AcIrO₄ (space group Cmmm, No. 65) | ML-HSE06 | predicted bandgap 1.30 eV
BaZrO₃–SrSnO₃ heterointerface, (001) orientation, at the in-plane lattice constant of LaYO₃ | an ML model of a dielectric-dependent hybrid with spin–orbit coupling (remark: this method failed a lab check) | conduction-band offset (SrSnO₃ minus BaZrO₃) -1.69 eV
AlCl₆Ti (space group P-31m, No. 162) | ML-r²SCAN+U+rVV10 | ΔEf -1.80 eV atom⁻¹
Mg₄NiSb (space group P2₁/m, No. 11) | ML-r²SCAN | predicted bandgap 0.00 eV
Li₂O(110)–Pt₃Sn(111) interface | ML-r²SCAN+rVV10 with HSE06 band edges | n-type barrier height 4.00 eV
MoN₅Y₃ (space group Pnma, No. 62), (101) surface plane | ML-r²SCAN | surface energy σ 1.28 J/m2
BaBiPd₂Sn (space group P4/nmm, No. 129), (103) surface plane | ML-r²SCAN | vacuum work function 3.61 eV
Si₀.₉Mg₀.₁O₁.₄₂₉N₀.₃₁₄ glass | ML-HSE06 (remark: a learned potential made the glass) | predicted band gap including tail states 4.88 eV